Estimates, from a fitted model

Columns: ML-estimated high-frequency dielectric constant; ML-estimated thermal conductivity κ [W/m·K]
As(BO₂)₃ is 2.78 5.7
dysprosium(III) hydride is 7.0 6.5
CaFe3V3O13 is 4.75 3.3
ZnBr is 4.16 3.2
Na₃Ga₃Si₇S₂₀ is 4.54 1.5
MnZn₂O₄ (space group Fd-3m) is 5.1 3.4
Li₃Mn₂Ni₂F₁₅ is 2.44 2.2
GeAs₂S₆ is 6.1 2.7
LiGePO₅ is 2.86 4.3
K₁₃Mn₂Ga₃Sb₆As₄ is 6.9 1.1
SrLaAlS4 is 5.3 1.2
Co₀.₄Mn₀.₆Fe₂O₄ is 5.6 6.0
Cu₂ZnSnS₂.₁Se₁.₉ is 8.1 3.0
La₃Co₂S₆ is 9.2 1.1
selenium(VI) fluoride (space group Im-3m) is 1.89 1.5
BaEu₂La₂O₇ is 4.25 2.4
Se₀.₉₉S₀.₀₁ is 8.8 1.3
H₇N₂Cl is 2.37 2.4
Mg₂SnSe₃ is 9.3 1.1
CdReP₃ is 14.8 5.0
K₀.₁₂Sr₁.₈₈VO₄ is 4.80 2.2
EuZnSeS is 6.0 1.6
EuBr3 is 4.34 1.1
RbFe(SO₄)₂ is 2.94 3.2
CdH₂ is 5.2 3.7